Machine-learning estimates, not calculations

We ran estimated HSE06 on the 0 state of interstitially diffusing Cr in WSe2 in P63/mmc (bulk 2H) and found that its kinetic barrier to long-range diffusion is 1.06 eV.
We ran ML-predicted HSE06 on Cl on the N site next to substitutional Mg on the Al sublattice in wurtzite AlN and found that its complex binding energy with E_F at the conduction band's bottom is 0.54 eV.